Machine-learning estimates, not calculations

ML-predicted r²SCAN+rVV10 gives Im-3m Li(110) on P-6m2 NbN(10-10) an ideal work of separation (W_sep) of 2.39 J/m2.